Surrogate-model predictions for real and hypothetical materials (not simulated directly).

amorphous Si25.7Al5.4Ta2.7O66.2 by ML-r2SCAN (remark: a learned potential made the glass) → predicted band gap including tail states 4.15 eV
amorphous Ga37.2La2.8O60 by ML-r2SCAN (remark: a learned potential made the glass) → predicted band gap including tail states 3.23 eV
amorphous Si80Y17Al3 oxide by ML-HSE06 (remark: a learned potential made the glass) → predicted band gap including tail states 5.98 eV
amorphous AsTeS (atomic ratio As:Te:S = 31:18:51) by ML-r²SCAN+D3 (remark: a learned potential made the glass) → predicted bandgap without tail states 1.56 eV
amorphous Ge30.5Y3.4O66.1 by ML-r2SCAN (remark: a learned potential made the glass) → predicted band gap including tail states 3.66 eV
amorphous Si18.6Ta10.6La2.9O67.9 by ML-HSE06 (remark: a learned potential made the glass) → predicted band gap including tail states 5.20 eV
amorphous GaSiTeS (atomic ratio Ga:Si:Te:S = 3:13:18:66) by ML-r²SCAN+D3 (remark: a learned potential made the glass) → predicted bandgap without tail states 1.56 eV
amorphous Al–Si–O–N (25.3 at.% Al, 13.6 at.% Si, 53.2 at.% O and 7.9 at.% N) by ML-r2SCAN (remark: a learned potential made the glass) → predicted band gap including tail states 3.66 eV
amorphous Al21.8Si8Ti4.6Mg3.8O61.8 by ML-r2SCAN (remark: a learned potential made the glass) → predicted band gap including tail states 3.23 eV
amorphous Al62Si38 oxynitride with 28% N by ML-HSE06 (remark: a learned potential made the glass) → predicted band gap including tail states 4.36 eV
amorphous Si–Al–Ta–O–N (24.1 at.% Si, 9.4 at.% Al, 4.1 at.% Ta, 41.8 at.% O and 20.6 at.% N) by ML-HSE06 (remark: a learned potential made the glass) → predicted band gap including tail states 3.80 eV
amorphous GeAsTe (atomic ratio Ge:As:Te = 14:14:72) by ML-r²SCAN+D3 (remark: a learned potential made the glass) → predicted bandgap without tail states 0.97 eV
amorphous SiSe (atomic ratio Si:Se = 14:86) by ML-HSE06 (remark: a learned potential made the glass) → predicted bandgap without tail states 2.42 eV
amorphous Si16.4Sc9.3Ge5.3Al4.6O64.3 by ML-r2SCAN (remark: a learned potential made the glass) → predicted band gap including tail states 4.28 eV
amorphous GaSbSe (atomic ratio Ga:Sb:Se = 6:25:69) by ML-HSE06 (remark: a learned potential made the glass) → predicted bandgap without tail states 1.48 eV
amorphous GeSiTe (atomic ratio Ge:Si:Te = 9:12:79) by ML-r²SCAN+D3 (remark: a learned potential made the glass) → predicted bandgap without tail states 1.03 eV